Approximate values from a learned model for real and hypothetical materials (not simulated directly)

ML-r²SCAN run on Hf5Te8 (I4/m, #87) finished: shear modulus G = 30.2 GPa
ML-r²SCAN run on Pt3Ag3Mg5 (Immm, #71) finished: shear modulus G = 36.5 GPa
ML-r2SCAN+U run on PaMn3O6 (P1, #1) finished: shear modulus G = 45.5 GPa
ML-GGA-PBEsol run on ScZrSi (Pnma, #62) finished: shear modulus G = 58 GPa